## Sc2HfPd9 intermetallic [#51]
ML-r²SCAN results
energy of formation: -0.86 eV/atom

## YbGa [Cmcm]
ML-r²SCAN+rVV10 results
plasma frequency: 3.12 eV